film of V3Ir on InP(110); ML-r²SCAN with HSE06 band edges (remark: this method failed a lab check); Ec − EF at the interface 0.4 eV
film of TiIr on ZnS(001); ML-r²SCAN with HSE06 band edges (remark: this method failed a lab check); Ec − EF at the interface 1.0 eV